Machine-learning estimates for known or invented materials (not calculations):

ML-r²SCAN run on zinc sodium barium oxide (Zn2Na2BaO4) [C2/m] finished: cohesive energy = 3.85 eV/atom